Properties predicted by machine learning (not first-principles results):

| crystal | symmetry | case | method | defect formation energy [eV] |
|---|---|---|---|---|
| SrPdIn2 | Cmcm | neutral In vacancy, In-rich | ML-r2SCAN | 1.56 |
| monoclinic HfTi₃Cu₄Se₈ (hafnium titanium copper selenide) | C2/m | neutral Se vacancy, Se-rich conditions | ML-r2SCAN+rVV10 | 3.26 |
| tetragonal Sr₂RuSe₄ (strontium ruthenium selenide) | I4/mmm | neutral Se vacancy, Se-rich conditions | ML-r2SCAN | 1.31 |
| monoclinic La₂CoTiS₅ (lanthanum cobalt titanium sulfide) | P2₁/m | neutral S vacancy, S-rich conditions | ML-r2SCAN+rVV10 | 3.47 |
| cubic Sc₆Os₇Al₁₆ intermetallic | Fm3̄m | neutral Sc vacancy, Sc-rich conditions | ML-r2SCAN | 2.88 |
| monoclinic Ti₈Ta₇ intermetallic | C2/m | neutral Ta vacancy, Ta-rich conditions | ML-r2SCAN | 2.43 |
| cubic FeIr₃Tl₄ intermetallic | Im3̄m | neutral Tl vacancy, Tl-rich conditions | ML-r2SCAN | 0.31 |
| Sc5In4 | Pnma | neutral Sc vacancy, Sc-rich | ML-r2SCAN | 1.62 |
| La6CaO12 | R-3 | neutral La vacancy, La-rich | ML-r2SCAN | 11.21 |
| tetragonal Sr₃Fe₂O₆ (strontium iron oxide) | I4/mmm | neutral O vacancy, O-rich conditions | ML-r2SCAN+U | 4.25 |
| monoclinic Ag₂BeS₂ (silver beryllium sulfide) | P2₁/c | neutral Ag vacancy, Ag-rich conditions | ML-r2SCAN+rVV10 | 0.66 |
| C3H10HgI3N | P21/c | neutral Hg vacancy, Hg-rich | ML-r2SCAN+rVV10 | 1.37 |